Estimated by a model fitted to DFT

| compound | theory | remark | W_sep [J m⁻²] |
|---|---|---|---|
| tetragonal CuInS₂(110) deposited on cubic Cu₃NbS₄(110) | estimated r2SCAN+rVV10 | - | 0.79 |
| monoclinic Nb₂Se(001) deposited on cubic Mg₂Sn(110) | estimated r2SCAN+rVV10 | this method failed a lab check: work of separation | 0.84 |
| Fm-3m NaBr(110) on Pnma Sr3GeO(100) | estimated r2SCAN+rVV10 | - | 0.53 |
| C2/m CuAl(001) on I4/mmm Gd2BiO2(001) | estimated r2SCAN+rVV10 | - | 2.29 |
| cubic CoSi₂(111) deposited on cubic YNi₂(111) | estimated r2SCAN+rVV10 | - | 3.69 |
| cubic TmTl(100) deposited on cubic GaSb(100) | estimated r2SCAN+rVV10 | this method failed a lab check: work of separation | 2.31 |
| Pm-3m ScAl3(100) on P-4m2 Si3Ge(210) [diamond structure (310)] | estimated r2SCAN+rVV10 | this method failed a lab check: work of separation | 2 |
| P-3m1 MgCl2(0001) on C2/m HgCdO2(010) | estimated r2SCAN+rVV10 | - | 0.28 |
| rhombohedral Pt₃Te₄(0001) deposited on cubic Pd₃Sn(110) | estimated r2SCAN+rVV10 | - | 1.77 |
| tetragonal MoSi₂(001) deposited on tetragonal TiAl(001) | estimated r2SCAN+rVV10 | - | 4.85 |
| cubic TiRu(100) deposited on orthorhombic RuP₂(001) | estimated r2SCAN+rVV10 | this method failed a lab check: work of separation | 4.16 |
| orthorhombic HfSi(210) deposited on cubic Nb₃Pt(100) | estimated r2SCAN+rVV10 | - | 4.22 |